Estimated by a model fitted to DFT

## zinc blende silicon carbide, substitutional Ge impurity at the C site adjacent to a substitutional Be impurity at the Si site
ML-HSE06 hybrid DFT results
pair binding energy (positive = bound) for Be$_{Si}^{2-}$ + Ge$_{C}^{0}$ ⇌ (Be$_{Si}$-Ge$_{C}$)$^{2-}$: 0.57 eV

## beta-Ga2O3 (C2/m), interstitial Be next to interstitial Mn
ML-HSE06 hybrid DFT results
pair binding energy (positive = bound) for neutral defects: 0.5 eV